Surrogate-model predictions

AlP(100) (F-43m) covered by K<sub>2</sub>S(110) (Fm-3m)
functional: surrogate r2SCAN+rVV10
work of separation W<sub>sep</sub>: 1 J/m2

TiTc(110) (Pm-3m) covered by YGe(010) (Cmcm)
functional: surrogate r2SCAN+rVV10
work of separation W<sub>sep</sub>: 3.4 J/m2

MoO<sub>2</sub>(101) (P4<sub>2</sub>/mnm) covered by NbN(10-10) (P-6m2)
functional: surrogate r2SCAN+rVV10
work of separation W<sub>sep</sub>: 2 J/m2

Tl(0001) on In2O3(110) (bixbyite structure)
functional: surrogate r2SCAN+rVV10
remark: this method failed a lab check: a work of adhesion's change between two substrates
work of separation W<sub>sep</sub>: 1 J/m2

AgScSe<sub>2</sub>(10-10) (P-3m1) covered by Sr(0001) (P6<sub>3</sub>/mmc)
functional: surrogate r2SCAN+rVV10
remark: this method failed a lab check: work of separation
work of separation W<sub>sep</sub>: 1.5 J/m2

K(110) on Bi2O3(010) (bismite structure)
functional: surrogate r2SCAN+rVV10
remark: this method failed a lab check: a work of adhesion's change between two substrates
work of separation W<sub>sep</sub>: 0.7 J/m2

C(110) (Fd-3m) covered by NiAs(10-10) (P6<sub>3</sub>/mmc)
functional: surrogate r2SCAN+rVV10
remark: this method failed a lab check: work of separation
work of separation W<sub>sep</sub>: 2.4 J/m2

FePt(101) (P4/mmm) covered by Co<sub>2</sub>FeSi(100) (Fm-3m)
functional: surrogate r2SCAN+rVV10
work of separation W<sub>sep</sub>: 4.5 J/m2

Cd(0001) on a La<sub>2</sub>SiO<sub>5</sub>(100) substrate
functional: surrogate r2SCAN+rVV10
remark: this method failed a lab check: a work of adhesion's change between two substrates
work of separation W<sub>sep</sub>: 0.7 J/m2

YSi<sub>2</sub>(001) (I4<sub>1</sub>/amd) covered by TaC(100) (Fm-3m)
functional: surrogate r2SCAN+rVV10
work of separation W<sub>sep</sub>: 1.4 J/m2

Ir<sub>3</sub>Ge<sub>7</sub>(100) (Im-3m) covered by Y<sub>3</sub>Ge<sub>5</sub>(001) (Fdd2)
functional: surrogate r2SCAN+rVV10
work of separation W<sub>sep</sub>: 2 J/m2

KMgF<sub>3</sub>(100) (Pm-3m) covered by CaTiO<sub>3</sub>(010) (Pnma)
functional: surrogate r2SCAN+rVV10
work of separation W<sub>sep</sub>: 1.9 J/m2

P21/c MoO2(100) on Fd-3m ZrW2(110)
functional: surrogate r2SCAN+rVV10
work of separation W<sub>sep</sub>: 3 J/m2

Cmcm ZrGe2(010) on Cmme Pb2OClF(010)
functional: surrogate r2SCAN+rVV10
remark: this method failed a lab check: work of separation
work of separation W<sub>sep</sub>: 0.9 J/m2

AgIn<sub>5</sub>Se<sub>8</sub>(001) (P-42m) covered by BaNb<sub>7</sub>O<sub>9</sub>(001) (P4/mmm)
functional: surrogate r2SCAN+rVV10
remark: this method failed a lab check: work of separation
work of separation W<sub>sep</sub>: 0.9 J/m2

LaRh(010) (Cmcm) covered by Co<sub>2</sub>MnSi(110) (Fm-3m)
functional: surrogate r2SCAN+rVV10
work of separation W<sub>sep</sub>: 2.5 J/m2